Predictions of a model fitted to DFT for possibly hypothetical materials (not simulated directly)

With ML-HSE06, we obtain for Pr2Ca3O8V2 [Pnnm, orthorhombic] (remark: 4f levels left out) an estimated bandgap energy of 2.23 eV.
Calculations on LiMgN [P42/mmc] with ML-HSE06 yield an estimated bandgap energy of 2.43 eV.
Calculations on Zn4SeS3 [R3m, rhombohedral] with ML-DD-r²SCANH with spin-orbit coupling yield an estimated bandgap energy of 3.18 eV.
Calculations on LiNdSe2 [R-3m] with ML-HSE06 (remark: 4f levels left out) yield an estimated bandgap energy of 2.17 eV.
With ML-HSE06, we obtain for CoSrF6 [C2/m, monoclinic] an estimated bandgap energy of 3.57 eV.
With ML-DD-r²SCANH with spin-orbit coupling, we obtain for Sn2Na4Se5 [P-1, triclinic] an estimated bandgap energy of 2.68 eV.
Calculations on KZnF3 (potassium zinc fluoride) [Pm-3m, cubic] with ML-QSGW yield an estimated bandgap energy of 10.37 eV.
Calculations on Na2H2Te [C2/c] with ML-HSE06 yield an estimated bandgap energy of 3.80 eV.
With ML-HSE06, we obtain for PuTlLiCl6 [P-31c, trigonal] an estimated bandgap energy of 1.98 eV.
Calculations on AgScGeS3 [Pnma] with ML-HSE06 yield an estimated bandgap energy of 1.75 eV.
Calculations on Ba6OF11 [Cm, monoclinic] with ML-HSE06 yield an estimated bandgap energy of 4.26 eV.
Calculations on Hf2Be3O7 [P-43m, cubic] with ML-HSE06 yield an estimated bandgap energy of 5.67 eV.
With ML-HSE06, we obtain for PbBaSeIF [P4/nmm, tetragonal] an estimated bandgap energy of 1.91 eV.
Calculations on Ni3Y2P4 [P-4m2, tetragonal] with ML-HSE06 yield an estimated bandgap energy of 0.00 eV.
Calculations on C2H5O2N (glycine) [Pmm2, orthorhombic] with ML-HSE06 yield an estimated bandgap energy of 6.43 eV.
With ML-HSE06, we obtain for Sb(AsF6)F4 [P-1] an estimated bandgap energy of 6.92 eV.